Estimated by a model fitted to DFT

With estimated r²SCAN+rVV10, we obtain for palladium(111) [Fm$\bar{3}$m] deposited on Ba$_{2}$ZnSb$_{2}$(010) [Ibam] (remark: this method failed a lab check: work of separation) a work of separation of 2.1 J/m².
With estimated r²SCAN+rVV10, we obtain for La(111) on LiCl(001) (rock salt structure) (remark: this method failed a lab check: a work of adhesion's change between two substrates) a work of separation of 0.4 J/m².
Calculations on C2/m Ga2O3(100) on R-3m LiRhO2(10-14) with estimated r²SCAN+rVV10 yield a work of separation of 2.5 J/m².
With estimated r²SCAN+rVV10, we obtain for nickel(II) sulfide (10$\bar{1}$1) [R3m] deposited on hafnium nitride (100) [Fm$\bar{3}$m] a work of separation of 2.3 J/m².
With estimated r²SCAN+rVV10, we obtain for yttrium monosilicide (010) [Cmcm] deposited on scandium monosilicide (001) [Cmcm] a work of separation of 1.5 J/m².
Calculations on zirconium(0001) [P6$_{3}$/mmc] deposited on silica(10$\bar{1}$1) [P3$_{2}$21] with estimated r²SCAN+rVV10 (remark: this method failed a lab check: work of separation) yield a work of separation of 3.1 J/m².
With estimated r²SCAN+rVV10, we obtain for vanadium(110) [Im$\bar{3}$m] deposited on beryllium oxide (11$\bar{2}$0) [P6$_{3}$mc] (remark: this method failed a lab check: work of separation) a work of separation of 1.5 J/m².
Calculations on I-42d CuGaS2(101) on C2/c MgGeO3(11-1) with estimated r²SCAN+rVV10 yield a work of separation of 0.6 J/m².
Calculations on P4/nmm HfSiS(001) on P6422 TaSi2(0001) with estimated r²SCAN+rVV10 yield a work of separation of 1 J/m².
With estimated r²SCAN+rVV10, we obtain for Fm-3m ScSb(100) on R-3m TlBiS2(0001) (remark: this method failed a lab check: work of separation) a work of separation of 0.4 J/m².
With estimated r²SCAN+rVV10, we obtain for Ti$_{2}$Se(110) [Pnnm] deposited on boron arsenide (110) [F$\bar{4}$3m] (remark: this method failed a lab check: work of separation) a work of separation of 3 J/m².
Calculations on iridium oxide (101) [P4$_{2}$/mnm] deposited on tantalum phosphide (001) [I4$_{1}$md] with estimated r²SCAN+rVV10 yield a work of separation of 5.6 J/m².
Calculations on TbMg(110) [Pm$\bar{3}$m] deposited on zirconium nitride (100) [Fm$\bar{3}$m] with estimated r²SCAN+rVV10 yield a work of separation of 1.9 J/m².
Calculations on indium nitride (0001)A [P6$_{3}$mc] deposited on thallium hexachloroplatinate (111) [Fm$\bar{3}$m] with estimated r²SCAN+rVV10 yield a work of separation of 1.3 J/m².
With estimated r²SCAN+rVV10, we obtain for dimolybdenum nitride (100) [I4$_{1}$/amd] deposited on LuMg(100) [Pm$\bar{3}$m] a work of separation of 3 J/m².
Calculations on zirconium monotelluride (10$\bar{1}$0) [P$\bar{6}$m2] deposited on Rb$_{2}$PtS$_{2}$(011) [Immm] with estimated r²SCAN+rVV10 (remark: this method failed a lab check: work of separation) yield a work of separation of 0.4 J/m².